Calculated results with some random noise added

GaN, Ga_i-As_N by approximate HSE → complex binding energy (positive = bound) for neutral defects 0.59 eV
monoclinic ZrO2 (P21/c), Ti_Zr-C_O by approximate HSE (remark: the host may rearrange around C_O–Ti_Zr(+6); C_O–Ti_Zr(+6) may not be converged; C_O(+6) may not be converged) → complex binding energy (positive = bound) for C_O•••••• + Ti_Zr× → (C_O-Ti_Zr)•••••• 0.89 eV
AlN (P63mc), Si migration by the interstitial mechanism, wurtzite, charge +4 by approximate r²SCAN (remark: r2SCAN's barrier changed by +0.40 eV from the smaller supercell to the larger, so it may not be converged in the cell's size) → energy barrier for migration within the (0 0 1) plane 2.76 eV
beta-Si3N4 (P63/m), Si_N-Al_Si by approximate HSE → complex binding energy (positive = bound) for Al_Si′ + Si_N• → (Al_Si-Si_N)× -0.13 eV
4H-SiC (P63mc), C_i-Al_Si by approximate HSE → complex binding energy (positive = bound) for Al_Si′ + C_i′ → (Al_Si-C_i)′′ -0.21 eV